Surrogate-model predictions

zinc-blende ZnSe, P_int carrying total charge 0 by ML-predicted r2SCAN -> rate-limiting migration barrier 0.73 eV
monoclinic HfO2, Ti in interstitial configuration [0] by ML-estimated r2SCAN -> migration barrier 2.53 eV
SiC in F-43m, Fe migration by the vacancy mechanism, 3C, on Si's site, paired with a vacancy of Si, charge +1 by ML-estimated r2SCAN -> activation energy for migration 5.24 eV
gallium phosphide GaP, interstitial vanadium diffusion, q=+1 by surrogate hybrid DFT (HSE06) -> migration barrier 1.01 eV
In2O3 in Ia-3, H(i)^-1, bixbyite by ML-predicted r2SCAN -> migration barrier 1.45 eV
Si in Fd-3m, vacancy-assisted Br on Si sites (with V_Si) with charge -1, diamond-cubic by ML-predicted r2SCAN -> hopping barrier for long-range diffusion 1.67 eV
GaSb in F-43m, migration of interstitial Mo, zinc-blende, charge +2 by ML-HSE06 -> migration energy 1.18 eV
AlAs in F-43m, interstitial W diffusion, zinc-blende, charge 0 by surrogate r2SCAN -> rate-limiting migration barrier 1.49 eV
Cu2O in Pn-3m, interstitial P atoms in the -1 charge state, cuprite by ML-predicted r2SCAN -> long-range migration barrier 0.75 eV
InGaAs2, diffusing Li interstitials carrying total charge +1, ordered zinc-blende by ML-predicted r2SCAN -> rate-limiting migration barrier 0.48 eV
CaF2 in Fm-3m, 0 state of the Sn_Ca–V_Ca complex, fluorite-type by estimated HSE06 -> hopping barrier for long-range diffusion 2.45 eV
Al2O3 in C2/m, migration of interstitial iron, θ-phase, charge +2 by ML-predicted r2SCAN -> migration energy 0.61 eV
tetragonal ZrO2, Ba(Zr) diffusing via V(Zr) in the -6 charge state by ML-r2SCAN -> kinetic barrier to long-range diffusion 3.13 eV
ZnO, Ti_Zn bound to a nearest-neighbour Zn vacancy [0], wurtzite by estimated HSE06 -> migration barrier 1.6 eV
HfSiO4 in I41/amd, interstitial cadmium diffusion, zircon-type, charge +1 by estimated r2SCAN -> migration barrier 0.14 eV
anatase TiO2, interstitial Cr carrying total charge +2 by estimated r2SCAN -> migration barrier 1.02 eV
bixbyite Y2O3, Cu_i carrying total charge +2 by surrogate r2SCAN -> migration enthalpy 0.93 eV
MoS2 in P63/mmc, Sb_int [+1], bulk 2H by surrogate r2SCAN -> migration enthalpy 0.91 eV
C in Fd-3m, K(C) diffusing via V(C) in the +1 charge state, diamond-cubic by ML-predicted r2SCAN -> activation energy for migration 8.82 eV
ZnTe in F-43m, 0 state of Sn atom at an interstitial site, zinc-blende by ML-predicted r2SCAN -> hopping barrier for long-range diffusion 0.7 eV
GeO2 in P3121, migration of interstitial tellurium, α-quartz, charge 0 by ML-r2SCAN -> migration enthalpy 0.81 eV
HfZrO4 in Pc, migration of interstitial tantalum, ordered ferroelectric, charge +2 by ML-HSE06 -> migration barrier 2.33 eV
MgO, C_O–V_O pair in charge state +2, rock-salt by estimated r2SCAN -> activation energy for migration 2.85 eV
LiTaO3, Fe(i)(+1), rhombohedral by ML-predicted HSE06 -> rate-limiting migration barrier 1.24 eV
YF3 in Pnma, Au interstitial, q = +1, orthorhombic by ML-r2SCAN -> migration barrier 1.15 eV
SnO2, substitutional I on the O sublattice diffusing with a O vacancy in the +1 charge state, rutile by ML-predicted r2SCAN -> migration energy 3.14 eV
LaAlO3, Pd_i [+2], rhombohedral by surrogate HSE06 -> migration enthalpy 2.33 eV
zinc-blende GaAs, Li_Ga with a neighbouring V_Ga [-5] by ML-r2SCAN -> activation energy for migration 1.83 eV
fluorite-type CoSi2, Sb on Si moving with a neighbouring V_Si by ML-r2SCAN -> migration barrier 1.99 eV
SnO in P4/nmm, Mo_i, q = 0, tetragonal by ML-estimated HSE06 -> migration energy 1.12 eV
SiO2 in P3221, Te migration by the vacancy mechanism, α-quartz, on O's site, paired with a vacancy of O, charge 0 by surrogate r2SCAN -> energy barrier for diffusion (excluding formation) 4.43 eV
ZrSiO4, N_O + V_O complex in the 0 charge state, zircon-type by ML-HSE06 -> energy barrier for diffusion (excluding formation) 3.33 eV